Estimates, from a fitted model

compound | ML-estimated Debye temperature [K]
DyCuSb | 290
TiSnPt2 | 190
Nd3Bi4Pt3 | 180
Fe0.8Ba0.2Se0.963 | 210
PrSb4Si2 | 220
SrRu2Sb2 | 240
Fe0.75Mn0.25O0.963 | 440
Ca2VFeAsO3 | 400
Zn2S [P4/nmm] | 300
Ge2Pd [I41/acd] | 260
Sb4Ru | 290
LaSnPNi2 | 330
CaAg2S2 | 250
CeFeSi2 | 390
BaIr2S4 | 240
Ta2Co3.4Si0.6 | 380
Ba2CaAl2As4 | 270
GdCo3Al9 | 500
La3Pd3.6Rh0.4Si4 | 280
LiCe2Si2 [P4/mbm] | 290
Mn2.66Rh5B1.9P0.1 | 360
Bi3O2P3 | 180
LiTlIn2 [Fm-3m] | 130
Ca3Cr2Si2.6Ge0.4O12 | 720
Mg(MnAs)6 | 310
Se0.97Te0.03 | 150
Sn4Co2O | 280
Mg4Pd7P6 | 270
AgNaNdTaO5 | 340
TmMg3 | 310
YN6 | 370
Ti0.91Ga0.09 | 400